Machine-learning estimates, not calculations

Q: What does ML-HSE06 give for S on the O sublattice immediately neighbouring an extra Be atom between lattice sites in monoclinic HfO2 (remark: shallow levels aren't counted)?
A: The +2/0 thermodynamic level (from VBM) is 4.26 eV.

Q: What does ML-estimated HSE06 give for the Te-on-C substitution immediately neighbouring a single Zr atom replacing C in 3C-SiC in F-43m (remark: shallow levels aren't counted)?
A: The transition level above valence band (+4/+3) is 0.24 eV.